Estimated by a model fitted to DFT

R-3c LaCuO3(01-12) on Fm-3m Ir(111) | surrogate r2SCAN+rVV10 | work of separation (WoS): 3.23 J/m2
P-6m2 NbN(10-11) on F-43m CdS(110) | surrogate r2SCAN+rVV10 (remark: this method failed a lab check: work of separation) | work of separation (WoS): 2.14 J/m2
R-3c Al2O3(01-12) on I4/mmm OsAl2(001) | surrogate r2SCAN+rVV10 | work of separation (WoS): 1.42 J/m2
Os(0001) on AlN(10−10) (wurtzite structure) | surrogate r2SCAN+rVV10 (remark: this method failed its lab check) | interfacial cleavage energy: 2.95 J/m2